Surrogate-model predictions

| Formula | Method | Remark | Work of separation (WoS) [J/m^2] |
|---|---|---|---|
| CsCl-type NdCd(100)/CsCl-type TbZn(110) | ML-r²SCAN+rVV10 | - | 2.25 |
| hexagonal copper(II) sulfide (0001)/trigonal MgAl2C2(0001) | ML-r²SCAN+rVV10 | this method failed a lab check: work of separation | 1.35 |
| tetragonal Nb5Ge3(110)/AlB2-type yttrium disilicide (10-11) | ML-r²SCAN+rVV10 | - | 3.01 |
| cubic potassium bromide (110)/orthorhombic strontium pyrotantalate (010) | ML-r²SCAN+rVV10 | - | 0.48 |